These calculated values have been blurred a little, so none is exact

{"compound": "polar orthorhombic HfO2", "space_group": "Pca21", "system": "complex of a La atom occupying a Hf site and a N_O substitution", "method": "approximate HSE06", "fixed-charge binding energy for La_Hf(-1) + N_O(+2) → La_Hf–N_O(+1) [eV]": 1.05}
{"compound": "α-quartz SiO2", "system": "C_O-S_O complex", "method": "approximate HSE06", "remark": "the host may rearrange around C_O–S_O(+2)", "binding energy for C_O(+2) + S_O(0) → C_O–S_O(+2) [eV]": 1.77}
{"compound": "silicon", "system": "Au_Si-Ga_Si pair", "method": "approximate HSE06", "stabilization energy of the pair in Au_Si(+1) + Ga_Si(-1) + h⁺ → Au_Si–Ga_Si(+1) [eV]": 1}
{"compound": "wurtzite ZnO", "system": "Li at a site normally held by Zn immediately neighbouring an extra Li atom between lattice sites", "method": "approximate HSE06", "remark": "a level of Li_Zn(0) may be missing; Li_Zn probably holds its hole too weakly here", "binding energy (positive if they attract) (between neutral defects) [eV]": 3.79}
{"compound": "rock-salt MgO", "system": "substitutional Be on the Mg sublattice diffusing with a Mg vacancy carrying total charge -2", "method": "approximate r2SCAN", "migration enthalpy (in all three dimensions) [eV]": 2.02}
{"compound": "4H-SiC", "system": "Al_Si-V_Si complex", "method": "approximate HSE06", "remark": "Al_Si–v_Si(-4) may not be converged; Al_Si–v_Si can rearrange into a lower defect; v_Si can rearrange into a lower defect", "binding energy of the complex formed via Al_Si(-1) + v_Si(-3) → Al_Si–v_Si(-4) [eV]": -1.36}
{"compound": "bulk hexagonal BN", "system": "1NN complex of a single B vacancy with the Si-on-B substitution", "method": "approximate HSE06", "remark": "Si_B–v_B(+1) has rearranged away from the named sites", "position of the +1/0 level above the VBM [eV]": 1.75}
{"compound": "HfZrO4", "space_group": "Pc", "system": "nearest-neighbor pair of W replacing a Hf atom and Al replacing a Zr atom, an ordered alloy", "method": "approximate HSE06", "binding energy for E_F pinned at mid-gap [eV]": 1.15}
{"compound": "bulk 2H-WSe2", "system": "first-neighbour pair formed by interstitial H and the N-on-Se substitution", "method": "approximate HSE06", "binding energy with the Fermi level at the valence band's top [eV]": 2.03}
{"compound": "InGaZnO4", "space_group": "P2/m", "system": "Li substituting for Zn directly beside F at a site normally held by O, an ordered alloy", "method": "approximate HSE06", "pair binding energy (F_O(+1) + Li_Zn(0) → F_O–Li_Zn(+1)) [eV]": 0.33}
{"compound": "hafnon, HfSiO4", "system": "Ge_i in the 0 charge state", "method": "approximate r2SCAN", "remark": "The lowest form's or the saddle's largest moves, in the smaller cell and then in HSE06, add up to over 0.8 Å, so HSE06's value is less sure", "energy barrier for diffusion (excluding formation) (along [0 0 1]) [eV]": 0.62}
{"compound": "rutile TiO2", "space_group": "P42/mnm", "system": "complex of substitutional magnesium on the titanium sublattice and an oxygen vacancy", "method": "approximate HSE06", "remark": "sensitive to the host's soft mode", "binding energy of the pair in charge state 0 [eV]": 0.27}
{"compound": "zinc-blende GaAs", "system": "interstitial Pd atoms in the 0 charge state", "method": "approximate r2SCAN", "long-range migration barrier (in all three dimensions) [eV]": 0.2}
{"compound": "β-Si3N4", "space_group": "P63/m", "system": "C on Si's site next to C on Si's site", "method": "approximate HSE06", "remark": "C_Si–C_Si(-4) may not be converged", "ε(-2/-4) above the valence band maximum [eV]": 4.63}
{"compound": "beta-Ga2O3", "system": "complex of aluminum at a gallium site and an iron atom occupying a gallium site", "method": "approximate HSE06", "energy released by the reaction Al_Ga(0) + Fe_Ga(0) → Al_Ga–Fe_Ga(0) [eV]": -0.46}
{"compound": "AlAs", "system": "Te substituting As and migrating via a As vacancy in the +2 charge state, zinc-blende", "method": "approximate r2SCAN", "remark": "The guest and the vacancy have formal charges of one sign, so they may repel, and be kept together only by the definition", "energy barrier for diffusion (excluding formation) (in all three dimensions) [eV]": 2.6}